# Neural-network predictions for possibly hypothetical materials (not first-principles results)

ML-r2SCAN+rVV10 run on Br₆H₁₄N₃O₁₀P in P2₁/c, no. 14 finished: electron effective mass = 2.22 m_e
ML-r²SCAN run on CuHf₂O₁₈P₂Se₄ in Pc, no. 7 finished: electron effective mass = 19.9 m_e
ML-r2SCAN+U run on Cu₇Na₉O₈ in Amm2, no. 38 finished: electron effective mass = 0.92 m_e
ML-r2SCAN+U run on O₆PuRa₂Sr in P2₁/c, no. 14 finished: electron effective mass = 33 m_e
ML-r2SCAN+rVV10 run on SiTe₄Tl₄ in C2/c, no. 15 finished: electron effective mass = 0.46 m_e
ML-r²SCAN run on Cs₇NdP₁₂Sr₇ in P1̄, no. 2 finished: electron effective mass = 1.30 m_e
ML-r²SCAN run on thallium hexafluorogermanate in Cm, no. 8 finished: electron effective mass = 0.83 m_e
ML-r2SCAN+U run on As₃BMn₃Na₃O₁₅ in P6₃/m, no. 176 finished: electron effective mass = 2.57 m_e
ML-r²SCAN run on GdMg₃N₃ in P6₃/mmc, no. 194 finished: electron effective mass = 0.46 m_e
ML-r2SCAN+U run on Sr2V2OF8 in P31c finished: electron effective mass = 25.2 m_e
ML-r²SCAN run on bismuth oxysulfide in I4/mmm, no. 139 finished: electron effective mass = 0.225 m_e
ML-HSE06 with spin-orbit coupling where it matters, over all directions run on Ga₂Mo₂N₇Sc in P2₁, no. 4 finished: electron effective mass = 1.17 m_e
ML-r2SCAN+rVV10 run on HgLiO₄P in R3, no. 146 finished: electron effective mass = 0.56 m_e
ML-r2SCAN+U run on Mn₂N₆SnTl in P1, no. 1 finished: electron effective mass = 1.28 m_e
ML-r²SCAN run on Ag₂GeHfO₅ in Pbcn, no. 60 finished: electron effective mass = 0.41 m_e
ML-r2SCAN+rVV10 run on Br₆KRb₂Sb in P4̄2m, no. 111 finished: electron effective mass = 0.78 m_e
ML-r2SCAN+rVV10 run on AlBa₃Cs₄In₂Li₂P₇ in Ibam, no. 72 finished: electron effective mass = 0.64 m_e
ML-r2SCAN+rVV10 run on F₂GeO in P2₁, no. 4 finished: electron effective mass = 0.62 m_e
ML-r2SCAN+rVV10 run on LiNdP₂Rb₂ in Ibam, no. 72 finished: electron effective mass = 0.80 m_e
ML-r²SCAN run on PrCr4W2O12 in P21/m finished: electron effective mass = 3.8 m_e
ML-r2SCAN+rVV10 run on Bi4GeTe7 in P-3m1 finished: electron effective mass = 0.235 m_e
ML-r2SCAN+U run on BaCaMnF7 in P21/c finished: electron effective mass = 22.8 m_e
ML-r²SCAN run on HfN₆Ti₂Zn₃ in P31m, no. 157 finished: electron effective mass = 1.49 m_e
ML-r2SCAN+rVV10 run on La₄S₅Te in C2/m, no. 12 finished: electron effective mass = 0.47 m_e